Surrogate-model predictions

At the ML-HSE06 level, O at a S site next to O on the S site in zinc-blende ZnS [F-43m] (remark: shallow levels aren't counted) shows an energy of the +1/0 transition above the valence band top of 0.14 eV.
At the surrogate HSE06 level, Y in place of one Al atom next to a Na atom at an interstitial site in rhombohedral LaAlO3 (remark: shallow levels aren't counted) shows an energy of the +2/+1 transition above the valence band top of 0.2 eV.
At the ML-HSE06 level, the Pd_Si-Se_Si pair in Si-I (remark: shallow levels aren't counted) shows a transition level above valence band (+2/+1) of 0.26 eV.
At the ML-HSE06 level, a H atom at an interstitial site next to interstitial S in 2H-MoS2 [P63/mmc] (remark: shallow levels aren't counted) shows a ε(+1/0) − E_V of 0.74 eV.
According to surrogate HSE06, a complex of a missing Zr atom and a Co atom at an interstitial site in monoclinic ZrO2 [P21/c] (remark: shallow levels aren't counted) has a thermodynamic -2/-3 level above the valence band of 3.88 eV.
According to estimated HSE06, Mg at a Si site paired with an O interstitial in α-quartz SiO2 (remark: shallow levels aren't counted) has a transition level for +2/+1 relative to the VBM of 0.98 eV.
At the ML-estimated HSE06 level, the Mn_Ga substitutional defect in the first coordination shell of Y occupying one Ga site in wurtzite GaN [P63mc] (remark: shallow levels aren't counted) shows a transition level above valence band (+2/+1) of 0.39 eV.
At the ML-estimated HSE06 level, S at a C site next to a Ni atom at an interstitial site in 4H-SiC (remark: shallow levels aren't counted) shows a 0/-1 thermodynamic level (from VBM) of 3.09 eV.
According to ML-predicted HSE06, Cu at an interstitial site with a vacancy on the Hf sublattice as its nearest neighbour in polar orthorhombic HfO2 [Pca21] (remark: shallow levels aren't counted) has a (0/-1) level measured from the valence band maximum of 1.52 eV.
According to ML-predicted HSE06, the B_Zr-Cr_i pair in ZrSiO4 [I41/amd] (remark: shallow levels aren't counted) has a thermodynamic charge transition level (-2/-3) from the valence band of 6.02 eV.
At the surrogate HSE06 level, the first-neighbour pair formed by substitutional Li on the Mg site and N occupying one O site in rock-salt MgO (remark: shallow levels aren't counted) shows an energy of the +2/0 transition above the valence band top of 1.08 eV.
According to estimated HSE06, Ti occupying one Al site and As occupying one N site side by side in wurtzite AlN [P63mc] (remark: shallow levels aren't counted) has a +1/0 ionization level above the VBM of 3.54 eV.
At the ML-predicted HSE06 level, a nearest-neighbor pair of a nitrogen atom occupying a fluorine site and nitrogen substituting for fluorine in CaF2 [Fm-3m] (remark: shallow levels aren't counted) shows a position of the +3/+2 level above the VBM of 1.47 eV.
According to ML-predicted HSE06, an As atom occupying a Ge site next to a S_O substitution in rutile GeO2 [P42/mnm] (remark: shallow levels aren't counted) has a transition level above valence band (+3/+1) of 0.44 eV.
According to estimated HSE06, an O interstitial beside a Cu_i interstitial in sinoite (Si2N2O) (remark: shallow levels aren't counted) has a thermodynamic 0/-1 level above the valence band of 2.53 eV.
At the surrogate HSE06 level, niobium at a boron site paired with an oxygen atom at an interstitial site in h-BN [P63/mmc] (remark: shallow levels aren't counted) shows a 0/-1 thermodynamic level (from VBM) of 3.32 eV.